Machine-learning estimates (not calculations):

formula & symmetry & method & remark & highest zone-center phonon [cm⁻¹] \\
\hline
tetragonal Cu2 In1 S4 Si1 & I$\bar{4}$2m, tetragonal & ML-r2SCANh & without LO-TO splitting & 506 \\
Tb3Sb2Te & C2/c & ML-r2SCAN & without LO-TO splitting & 162 \\
rhombohedral Bi3 In1 Te4 & R$\bar{3}$m, rhombohedral & ML-r2SCAN+rVV10 & without LO-TO splitting & 131 \\
triclinic Cu1 Nb1 O3 & P$\bar{1}$, triclinic & ML-r2SCAN+U & without LO-TO splitting & 849 \\
rhombohedral La1 Lu1 O8 V2 & R$\bar{3}$m, rhombohedral & ML-r2SCAN & without LO-TO splitting & 930 \\
Tl3Ta5O14 & P-1 & ML-r2SCAN & without LO-TO splitting & 934 \\
orthorhombic Al3 Hf4 In1 O14 & P2$_{1}$2$_{1}$2$_{1}$, orthorhombic & ML-r2SCAN & without LO-TO splitting & 827 \\
Cr8Cd7CuF41 & C2/c & ML-r2SCAN+U & without LO-TO splitting & 653 \\
orthorhombic Li1 O4 Si1 Y1 & Pnma, orthorhombic & ML-r2SCAN & without LO-TO splitting & 1026 \\
monoclinic Ca10 In3 Lu5 Se20 Y2 & P2, monoclinic & ML-r2SCAN & without LO-TO splitting & 236 \\
Zr(SO4)2 & P42/mmc & ML-r2SCAN & without LO-TO splitting & 1350 \\
K11Cd2Sb5 & P-1 & ML-r2SCAN+rVV10 & without LO-TO splitting & 182 \\
CuSiSnSO8 & Pmn21 & ML-PBEsol+U & without LO-TO splitting & 1213 \\
Sc2S3 & P-31c & ML-r2SCAN & without LO-TO splitting & 369 \\
cubic Cu4 Ge1 P10 & P2$_{1}$3, cubic & ML-r2SCAN & without LO-TO splitting & 481 \\
MgZrB2PbF14 & P21 & ML-r2SCAN & without LO-TO splitting & 1078 \\